# Approximate values from a learned model for possibly hypothetical materials

ML-r2SCAN+rVV10 gives CaAgLaTe3 in P21/m, no. 11 a hydrostatic pressure coefficient of the energy gap of -55 meV/GPa.
ML-DFT-r2SCAN predicts that Ta2Ni3Al in P63/mmc, no. 194 has a μ0M of 0.33 T.
ML-r2SCAN+rVV10 with HSE06 band edges gives I on the Te site (I_Te) in CdZn4Te4Se in Imm2, no. 44 (in the growth that favours it most) (remark: further charges may be stable) a formation energy at the VBM for charge state 0 of 1.5 eV.
ML-DFT-r2SCAN gives the (20-1) surface of Ca4Ni2Al3 in C2/m a mean in-plane tensile surface stress of 0.6 N/m.
ML-DFT-HSE06 gives a (150) slab of CaAl(BO3)F2 in C222, no. 21 (from the bulk band edges) a CBM depth below vacuum of 0.7 eV.
ML-r2SCAN+rVV10 predicts that Np3SeBr4Cl3 in P3m1, no. 156 has a me*[001] of 25 m_0.
ML-r2SCAN shifted to the HSE06 gap predicts that ZrPaTa2C2N9 in P-1, no. 2 has an absorption coefficient at 589 nm from direct transitions of 0 per μm.
ML-r2SCAN+rVV10 predicts that a-Al0.46Ta0.31Y0.23Ox (remark: a learned potential made the glass) has an avg. CN of cations of 5.5.
ML-DFT-r2SCAN predicts that Cr4BaAsN2 in P-6m2 has a root-mean-square Fermi velocity of 2.6 ×10⁵ m/s.
ML-r2SCAN+U and HSE06 gives SrLaMnHO6 in P1 a highest e31,f under substrate clamping of 0.4 C/m2.
ML-DFT (LDA) predicts that V12MnSi3 in Pmmm has a magnetic moment of 0.00 μB/atom.
ML-DFT-r2SCAN gives Tb7V2As7Ru7O8 in Pmn21, no. 31 a binding energy per atom relative to free atoms (SOC included) of 6.0 eV per atom.